Surrogate-model predictions

According to estimated HSE06, the nearest-neighbour pair of F at a site normally held by O and a single Nb atom replacing Hf in monoclinic HfO2 (remark: shallow levels aren't counted) has a transition level below conduction band (+2/+1) of 2.3 eV.
At the ML-predicted HSE06 level, Fe at an interstitial site adjacent to the Na-on-Al substitution in θ-Al2O3 (C2/m) (remark: shallow levels aren't counted) shows a ε(+2/+1) measured down from the conduction band edge of 5.67 eV.
At the ML-predicted HSE06 level, Cu on Zr's site next to Ti on Zr's site in monoclinic ZrO2 (remark: shallow levels aren't counted) shows a E_C − ε(0/-1) of 4.29 eV.
According to ML-predicted HSE06, B on Ga's site next to Mo on Ga's site in β-Ga2O3 (C2/m) (remark: shallow levels aren't counted) has a transition level below conduction band (+2/+1) of 2.06 eV.
At the ML-HSE06 level, a Li_La substitution next to Sr in place of one La atom in rhombohedral LaAlO3 (remark: shallow levels aren't counted) shows a depth of the -1/-2 level below the CBM of 4.41 eV.
According to ML-HSE06, yttrium on the hafnium site beside tungsten replacing a hafnium atom in zircon-type HfSiO4 (remark: shallow levels aren't counted) has a CBM-referenced depth of ε(-4/-5) of 0.03 eV.
At the ML-estimated HSE06 level, Al in place of one C atom paired with F on the C site in 4H-SiC (remark: shallow levels aren't counted) shows a ε(+2/+1) measured down from the conduction band edge of 1.9 eV.
According to surrogate HSE06, C substituting for O with the V_Si defect as its nearest neighbour in α-quartz SiO2 (P3221) (remark: shallow levels aren't counted) has a E_C − ε(-2/-3) of 0.96 eV.
At the ML-predicted HSE06 level, F on S's site next to O on S's site in 2H-WS2 (P63/mmc) (remark: shallow levels aren't counted) shows a transition level below conduction band (0/-1) of 0.1 eV.
At the surrogate HSE06 level, Mg occupying one Sn site in the first coordination shell of the F interstitial in rutile SnO2 (remark: shallow levels aren't counted) shows a transition level below conduction band (0/-1) of 1.83 eV.
At the estimated HSE06 level, the V_N-K_i complex in 2H-AlN (remark: shallow levels aren't counted) shows a +4/+2 level below the conduction band minimum of 5.24 eV.
According to ML-predicted HSE06, the F_i-O_i complex in C (Fd-3m) (remark: shallow levels aren't counted) has an energy of the -1/-3 transition below the conduction band bottom of 0.19 eV.
According to ML-predicted HSE06, C on O's site next to Mo on Sc's site in bixbyite Sc2O3 (remark: shallow levels aren't counted) has a depth of the +7/+5 level below the CBM of 3.93 eV.
At the ML-HSE06 level, Mn occupying one In site adjacent to Y at a site normally held by In in bixbyite In2O3 (remark: shallow levels aren't counted) shows a distance of the +2/+1 level below the conduction band of 2.09 eV.
At the surrogate HSE06 level, a nearest-neighbor pair of interstitial Mn and a K interstitial in orthorhombic Si2N2O (remark: shallow levels aren't counted) shows a transition level below conduction band (+2/+1) of 3.64 eV.
According to ML-estimated HSE06, the As_In-As_In complex in zinc-blende InP (F-43m) (remark: shallow levels aren't counted) has a +2/+1 thermodynamic level below the CBM of 0.46 eV.